## NdN(100) with a PtGeSe(010) overlayer
ML-r²SCAN+rVV10 results
remark: this method failed a lab check
ideal work of separation: 0.8 J m-2

## amorphous SiO2/HfO2 with an oxide layer of 50% Ce and 50% Sc
ML-r²SCAN results
remark: a learned potential made the glass; this method failed a lab check; the HfO2 is largely crystalline
Vt shift: -0.38 V

## RuO2(100)/MgAl2O4(100) contact, lattice match 3
ML-r²SCAN+rVV10 with HSE06 band edges results
remark: this method failed a lab check
barrier height ΦBn: 4.3 eV

## HfGe2 [Fddd]
ML-r²SCAN results
formation energy from the elements: -0.4 eV per atom